Surrogate-model predictions for materials that may not exist.

formula; symmetry; functional; remark; maximum magnetic moment on an individual atom [Bohr magnetons]
CuSi₂₃O₄₈; C2, monoclinic; ML-r2SCAN0; -; 0.81
PuNi₂Ge; Pmma, orthorhombic; ML-r2SCAN+rVV10; -; 4.7
Cu₂NiPdO₈; Imm2, orthorhombic; ML-r2SCAN+U; -; 1.18
Nb4VS8; P63/mmc; ML-r2SCAN+rVV10; -; 1.77
Fe₃TcSn₂P₄Ru; P3m1, trigonal; ML-r²SCAN; -; 2.14
InScMnIrO₆; P3m1, trigonal; ML-r²SCAN; -; 3.83
WIrO₅; Fm3̄m, cubic; ML-r2SCAN+rVV10; -; 0.211
Mn₃Al₄Cr₂O₁₂; C2/m, monoclinic; ML-r2SCAN+U; -; 4.1
Co₃ZnGa₂; P4/mmm, tetragonal; ML-r²SCAN; -; 0.99
CaAl₃Co₄C₄; P4̄2m, tetragonal; ML-r²SCAN; -; 1.00
Tm₂VC; P6₃/mmc, hexagonal; ML-r²SCAN; 4f moments left out; 1.03
Ca₁₀CoCr₉O₄₀; I4̄m2, tetragonal; ML-r2SCAN+U; -; 2.35
V₃ZnC; R3̄m, rhombohedral; ML-r²SCAN; -; 0.46
Mn₄Ag₂Pd₃Rh₃; F4̄3m, cubic; ML-r²SCAN; -; 4.1
Mn8Ge3RuO12; P-1; ML-r²SCAN; -; 4.1
NiTa₂S₆; P3̄1m, trigonal; ML-r²SCAN; -; 1.14